Estimated by a model fitted to DFT

Formula & Functional & Remark & Result \\
\hline
CoGa$_{3}$(111) grown on GeSe(100) & ML-r²SCAN+rVV10 & this method failed a lab check: work of separation & work of separation per unit area 0.89 J/m2 \\
Re(0001)/LaInO$_{3}$(010) (orthorhombic perovskite type) stack & ML-r²SCAN+rVV10 & this method failed a lab check: a work of adhesion's change between two substrates & interface separation energy 2.52 J/m2 \\